Estimates, from a fitted model

# ML-estimated index of refraction; ML-estimated Debye temperature [K]
Na3MgZr2ClO6 (Fd-3): 1.8, 470
calcium manganese zinc oxide CaMnZnO<sub>4</sub>: 2.3, 520
K<sub>0.8</sub>Na<sub>0.2</sub>FeS<sub>2</sub>O<sub>8</sub>: 1.7, 400
KNa3O2: 1.7, 430
NaH<sub>3</sub>SeO<sub>5</sub>: 1.5, 320
orthorhombic MgB<sub>2</sub>O<sub>4</sub> (Pbcn, no. 60): 1.6, 830
CaSeS<sub>0.05</sub>O<sub>3.95</sub>: 1.7, 410
MgH<sub>2</sub>SeO<sub>5</sub>: 1.6, 440
rubidium copper fluoride RbCuF<sub>3</sub>: 1.6, 300
holmium gallium oxide HoGaO<sub>3</sub>: 2.0, 500
Cs3HoF6: 1.4, 180
Sr3Hf3Ag4TeO14: 2.1, 350
rhombohedral Ca<sub>2</sub>AlH<sub>4</sub>NO<sub>3</sub>Cl<sub>2</sub> (R32, no. 155): 1.7, 400
Nb<sub>0.33</sub>Ta<sub>0.67</sub>BO<sub>4</sub>: 2.2, 700
CdCoHO<sub>3</sub>: 2.3, 380
BaV<sub>2</sub>Co<sub>3</sub>Rb<sub>2</sub>O<sub>10</sub>: 1.9, 340